Estimated by a model fitted to DFT

We ran ML-HSE06 on the first-neighbour pair formed by Ge substituting for Si and Mg on the C sublattice in 4H-SiC (remark: shallow levels aren't counted) and found that its transition level above valence band (+1/0) is 1.03 eV.